Mg₃Si(100) surface (Pm-3n) was studied in ML-RPBE, where its E_ads(O) from RPBE equals -2.1 eV. Within ML-RPBE, MnFe₅Ni₂Rh₂(11-21) surface (P-31m) is found to have an E_ads(H) from RPBE of -0.5 eV. ThFe₂SiC(112) surface (Cmcm) was studied in ML-RPBE, where its E_ads(H) from RPBE equals -0.8 eV. Within ML-RPBE, La₂RhCu(001) surface (Amm2) is found to have an E_ads(H) from RPBE of -0.5 eV. FeCo₂Te₄(010) surface (C2/m) was studied in ML-r2SCAN meta-GGA, where its OH adsorption energy (r2SCAN) equals 0.3 eV. The (100) surface of HfMnSiC (Cmmm) was studied in ML-RPBE, where its E_ads(H) from RPBE equals -0.5 eV. MgMo₆S₈(110) surface (P1) was studied in ML-RPBE, where its E_ads(C) from RPBE equals 3.2 eV. KNaLa₁₄Ge₇Te₈(12-32) surface (R3m) was studied in ML-RPBE, where its E_ads(S) from RPBE equals -2.0 eV. Zr₃InNi₂(0001) surface (P6/mmm) was studied in ML-r2SCAN meta-GGA, where its energy of fluorine adsorption with the regularized-restored SCAN (r²SCAN) functional equals -2.8 eV. Within ML-RPBE, Al₂B₅(32-50) surface (P6/m) is found to have a DFT-RPBE CO adsorption energy of -1.1 eV. The (0001) surface of Pd3InGa2 (P6/mmm) was studied in ML-RPBE, where its DFT-RPBE COOH adsorption energy equals -0.2 eV. SmGaAs₂(131) surface (C222₁) was studied in ML-RPBE, where its E_ads(O) from RPBE equals -0.4 eV.